# Machine-learning estimates for known or invented materials (not simulated directly)

Fm-3m NaCl(100) on P212121 GeF2(100)
functional: ML-r²SCAN+rVV10
d_min (film–substrate): 2.37 angstrom